Estimated by a model fitted to DFT

zinc-blende AlAs, vanadium interstitial migration, q = 0 | ML-predicted r2SCAN | migration barrier 1.61 eV
LaAlO3 [R-3c], Ta migration by the interstitial mechanism, rhombohedral, charge 0 | estimated r2SCAN | migration barrier 1.39 eV
bixbyite Y<sub>2</sub>O<sub>3</sub>, titanium interstitial migration, q = +1 | estimated r2SCAN | migration barrier 1.92 eV
anatase TiO<sub>2</sub>, antimony interstitial migration, q = -1 | estimated HSE06 | migration barrier 1.07 eV
tetragonal SnO, chromium interstitial migration, q = +3 | ML-predicted HSE06 | migration barrier 0.99 eV
zircon-type ZrSiO<sub>4</sub>, sulfur interstitial migration, q = +2 | ML-r2SCAN | migration barrier 1.33 eV
Cu2O [Pn-3m], Hf migration by the interstitial mechanism, cuprite, charge +4 | ML-HSE06 | migration barrier 1.09 eV
rutile SnO<sub>2</sub>, migration of the Mn<sub>Sn</sub>–V<sub>Sn</sub> pair, q = -1 | estimated r2SCAN | migration barrier 3.26 eV
wurtzite BeO, gallium interstitial migration, q = +3 | ML-estimated r2SCAN | migration barrier 1.51 eV
θ-Al<sub>2</sub>O<sub>3</sub>, phosphorus interstitial migration, q = +3 | ML-predicted r2SCAN | migration barrier 1.33 eV
zinc-blende ZnSe, migration of the F<sub>Se</sub>–V<sub>Se</sub> pair, q = +1 | ML-predicted HSE06 | migration barrier 2.33 eV
HfO2 [Pca21], Pd migration by the interstitial mechanism, polar orthorhombic, charge +2 | ML-estimated r2SCAN | migration barrier 2.13 eV
WS2 [P63/mmc], Sn migration by the interstitial mechanism, bulk 2H, charge +4 | ML-predicted r2SCAN | migration barrier 1.69 eV
ZrO2 [P21/c], vanadium migration by the interstitial mechanism, monoclinic, charge 0 | surrogate HSE06 | migration barrier 2.51 eV
zinc-blende CdTe, migration of the N<sub>Te</sub>–V<sub>Te</sub> pair, q = +1 | ML-predicted r2SCAN | migration barrier 1.5 eV
AlN [P63mc], Fe migration by the interstitial mechanism, wurtzite, charge +3 | surrogate HSE06 | migration barrier 2.05 eV
GaAs [F-43m], F migration by the vacancy mechanism, zinc-blende, on As's site, paired with a vacancy of As, charge +3 | ML-HSE06 | migration barrier 2.38 eV
bixbyite Sc<sub>2</sub>O<sub>3</sub>, tellurium interstitial migration, q = +2 | ML-estimated r2SCAN | migration barrier 1.68 eV
4H-SiC, migration of the Sn<sub>Si</sub>–V<sub>Si</sub> pair, q = -1 | ML-predicted r2SCAN | migration barrier 3.75 eV
fluorite-type CaF<sub>2</sub>, migration of the Nb<sub>Ca</sub>–V<sub>Ca</sub> pair, q = -2 | estimated r2SCAN | migration barrier 2.66 eV
YF3 [Pnma], Ta migration by the interstitial mechanism, orthorhombic, charge +5 | estimated r2SCAN | migration barrier 2.6 eV
SiGe [F-43m], Al migration by the interstitial mechanism, ordered zinc-blende, charge 0 | ML-r2SCAN | migration barrier 1.39 eV
GaSb [F-43m], P migration by the vacancy mechanism, zinc-blende, on Ga's site, paired with a vacancy of Ga, charge -1 | surrogate r2SCAN | migration barrier 1.99 eV
zinc-blende BAs, migration of the Mn<sub>B</sub>–V<sub>B</sub> pair, q = 0 | ML-estimated HSE06 | migration barrier 3.76 eV
wurtzite GaN, migration of the As<sub>Ga</sub>–V<sub>Ga</sub> pair, q = -3 | ML-estimated HSE06 | migration barrier 2.61 eV
bulk 2H-MoS<sub>2</sub>, tantalum interstitial migration, q = 0 | ML-r2SCAN | migration barrier 1.59 eV
Si3N4 [P63/m], Pt migration by the interstitial mechanism, β-phase, charge +2 | surrogate r2SCAN | migration barrier 0.61 eV
zinc-blende BN, potassium interstitial migration, q = +1 | ML-estimated r2SCAN | migration barrier 1.73 eV
hexagonal La<sub>2</sub>O<sub>3</sub>, migration of the Na<sub>La</sub>–V<sub>La</sub> pair, q = -5 | ML-estimated HSE06 | migration barrier 1.54 eV
β-Ga<sub>2</sub>O<sub>3</sub>, tungsten interstitial migration, q = 0 | ML-estimated r2SCAN | migration barrier 1.14 eV
α-quartz GeO<sub>2</sub>, nitrogen interstitial migration, q = -3 | ML-HSE06 | migration barrier 1.6 eV
zinc-blende ZnTe, tungsten interstitial migration, q = 0 | ML-HSE06 | migration barrier 1.29 eV